# Machine-learning estimates for real and hypothetical materials (not simulated directly)

Calculations on the Al0.0625Ga0.9375N/In0.375Al0.625N heterojunction, coherently strained to (0001)-oriented Al0.0625Ga0.9375N with ML-HSE06 + SOC (remark: this method failed a lab check) yield an electron barrier from the first layer into the second of -0.5 eV.
With ML-DD-RSH-CAM, we obtain for a substitutional W impurity at the Nb site (WNb) in stibiocolumbite (NbSbO4) (remark: further charges may be stable) a transition level above valence band (0/-1) of 3.5 eV.
Calculations on the (11-20) surface of CaGaPS [R3m] with ML-r²SCAN yield an ionization energy of 4.4 eV.
With ML-r²SCAN, we obtain for La3Ru2Zn4 [C2/m] an estimated band gap of 0.0 eV.
Calculations on a-(HfO2)0.659(ZrO2)0.259(Y2O3)0.081 with ML-r²SCAN+rVV10 (remark: a learned potential made the glass) yield a Young's modulus of 142 GPa.
Calculations on N on O's site in SrCu2O2 [I41/amd] (in the growth that favours it most) with ML-r²SCAN with HSE06 band edges (remark: further charges may be stable) yield a formation energy with Fermi level in mid gap of 3.1 eV.
With ML-r²SCAN, we obtain for a-(SiO2)0.873(ZrO2)0.112(B2O3)0.015 (remark: a learned potential made the glass) a static dielectric constant of 4.5.
Calculations on Ga/Sc site exchange in tetragonal Sc11Ga10 [I4/mmm] (charge: 0) with ML-r²SCAN yield an energy to exchange two nearby atoms of 1.1 eV.
Calculations on Im-3m W(110) on a Fm-3m HfB12(110) substrate with ML-r²SCAN+rVV10 (remark: this method failed a lab check) yield a work of separation of 5.4 J/m².
With ML-HSE, we obtain for a-Si0.66Sr0.34O1.334N0.217 (remark: a learned potential made the glass) an estimated gap with tail states of 4.5 eV.
With an ML model of the study of a defect (r²SCAN, against HSE06's band edges), we obtain for Br on Te's site in Zn8Te7S [P-31m] (remark: further charges may be stable) a defect's formation energy in mid-gap, under the growth that favours it of 0.2 eV.
With ML-r²SCAN, we obtain for a-(B2O3)0.309(GeO2)0.529(Li2O)0.088(P2O5)0.074 (remark: a learned potential made the glass) a static dielectric constant of 5.3.
With an ML model of a dielectric-dependent hybrid + SOC, we obtain for LaAl0.5Sc0.5O3/SrSnO3 on LSAT(001) (remark: this method failed a lab check) a hole barrier from the first layer into the second of 0.7 eV.
Calculations on the β-Al0.5In0.5GaO3/β-AlGaO3 heterojunction, coherently strained to (010)-oriented β-Ga2O3 with an ML model of a dielectric-dependent hybrid + SOC (remark: this method failed a lab check) yield a hole barrier from the first layer into the second of 0.2 eV.
Calculations on Ni on Zn's site in AgZn2GaO4 [I-42m] with ML-r²SCAN with HSE06 band edges (remark: further charges may be stable) yield a transition level above valence band (0/-1) of 2.2 eV.
With ML-r²SCAN, we obtain for rhombohedral Ti6Ge [R-3m] an estimated band gap of 0.0 eV.